Formula  Symmetry  System  Theory  Remark  Result
monoclinic Zn₂VTi₂  No. 12  (101) surface plane  ML-DFT (r2SCAN)  -  electron work function 4.0 eV
monoclinic CeK₃P₂S₈  No. 11  -  ML-hybrid DFT (HSE06)  -  predicted VBM–CBM gap 3.4 eV
orthorhombic ZrHf₂O₃N₂  No. 63  (010) surface plane  ML-DFT (r2SCAN)  -  surface energy γ 1.3 J m-2
tetragonal BaSe₃(100) contacted by hexagonal Zn(0001)  -  -  ML-r2SCAN+rVV10 with HSE06 band edges  this method failed a lab check  n-SBH 0.5 eV
monoclinic AgAsS₂  No. 15  -  ML-r2SCAN+rVV10  -  B0 29 GPa
rhombohedral ZnK₄As₂  No. 166  Ba incorporated on the K sublattice (BaK), in the growth that favours it most  ML-r2SCAN+rVV10 with HSE06 band edges  further charges may be stable  defect formation energy at mid-gap 0.0 eV
Fm-3m KBr(100) on P-3m1 ZrS2(0001)  -  -  ML-r2SCAN+rVV10 with HSE06 band edges  -  valence band offset of KBr with respect to ZrS₂ 0.2 eV
crystalline NbScC2 on amorphous ZrO2 with 2 O/nm² between them  -  -  ML-DFT (r2SCAN)  a learned potential made the glass  work of separation W_sep without relaxation 4.3 J m-2
tetragonal ScV₃  No. 123  -  ML-DFT (r2SCAN)  -  plasma frequency ωp 3.1 eV
La3Co on amorphous ZrO2  -  -  ML-DFT (r2SCAN)  a learned potential made the glass  work of separation W_sep without relaxation 3.6 J m-2
amorphous SiO2/HfO2 with an oxide layer of 50% Mo and 50% Th  -  -  ML-DFT (r2SCAN)  a learned potential made the glass; this method failed a lab check; the HfO2 is largely crystalline  Vth change -0.27 V
monoclinic V₃TlMn₂O₈  No. 11  -  ML-r2SCAN+U  -  CBM effective mass 7 m_0